# Machine-learning estimates for real and hypothetical materials

Compound & Symmetry & System & Method & Unrelaxed E_form [eV] \\
\hline
hexagonal NiY5Sb3 & P6_3/mcm & neutral Y monovacancy, Y-rich regime & ML-r2SCAN meta-GGA & 1.87 \\